# Neural-network predictions for real and hypothetical materials

1. tungsten(110) (Im-3m) with a titanium monosilicide (110) (Pnma) overlayer: ML-r²SCAN+rVV10 (remark: this method failed a lab check) work of separation 4.2 J/m²
2. AlPdSc₂ (No. 225), (331) facet: ML-DFT (r2SCAN) surface energy 1.4 J/m²
3. AuNi₉Cu₂ (No. 123): ML-DFT (r2SCAN) formation energy 0.1 eV per atom
4. ruthenium dioxide/O-terminated diamond(001): ML-DFT (r2SCAN) interface energy -1.9 J/m²
5. amorphous As₆₄Te₂₈Ge₈: ML-r²SCAN+D3 (remark: a learned potential made the glass) formation energy 0.1 eV/atom
6. InSbO₄ (indium antimonate) (No. 12): ML-r²SCAN+rVV10 electron effective mass 0.27 electron masses
7. Ga₃Sc₂Gd₃O₁₂ (No. 230), Li substitutional on O, in the growth that favours it most: ML-r²SCAN with HSE06 band edges (remark: further charges may be stable) formation energy with Fermi level in mid gap 1.6 eV
8. amorphous Ge57Te43: ML-DFT (r2SCAN) (remark: a learned potential made the glass) static dielectric constant 30
9. C19H17NaO19Zn3 (P1): ML-r²SCAN+rVV10 predicted band gap 4.0 eV
10. Ir₂Th₂Sb (No. 15): ML-DFT (r2SCAN) formation energy -1.0 eV per atom
11. NiZnBaF₆ (No. 163), (10-10) facet, from the bulk band edges: ML-hybrid DFT (HSE06) ionization energy 8.0 eV
12. IrTiScO₆ (No. 163): ML-hybrid DFT (HSE06) predicted band gap 1.0 eV
13. Fe₉S₇Cl₁₀O₂₈F (No. 7): ML-hybrid DFT (HSE06) electronic permittivity 3.1
14. ZnNi₄Y₂Sb₃ (No. 115): ML-DFT (r2SCAN) plasma frequency 4.0 eV
15. Cs₃PS₄ (No. 62): ML-r²SCAN+rVV10 (remark: without LO-TO splitting) highest zone-center phonon 560 cm⁻¹
16. Nb5Mo4Ni (P4/mmm): ML-DFT (r2SCAN) plasma frequency 4.9 eV
17. TiZr₂N₂ (No. 12), (110) facet: an ML model of the study of adsorption in HSE06+D4 (starting from r²SCAN's structures) adsorption energy of O by HSE06+D4 -3.2 eV
18. WAg₃Cu₂Ga₆O₁₂ (No. 187): ML-r²SCAN+rVV10 (remark: without LO-TO splitting) highest zone-center phonon 757 cm⁻¹
19. yttrium oxyfluoride (0001) (R-3m) with a Pm(0001) (P6₃/mmc) overlayer: ML-r²SCAN+rVV10 (remark: this method failed a lab check) work of separation 0.7 J/m²
20. Ru₂CsS₂ (No. 139), (101) facet: ML-DFT (r2SCAN) surface energy 0.8 J/m²
21. Pt₄Cu₅Fe₂V₃ (No. 99): ML-DFT (r2SCAN) predicted band gap 0.0 eV
22. CuPt₂Rh₂ (No. 12), (121) facet: ML-DFT (PBEsol) work function 5.4 eV
23. CuLa₄O₃ (No. 65): ML-DFT (r2SCAN) plasma frequency 3.0 eV
24. CsScS₂O₈ (No. 164), (0001) facet, from the bulk band edges: ML-DFT (r2SCAN) ionization energy 5.9 eV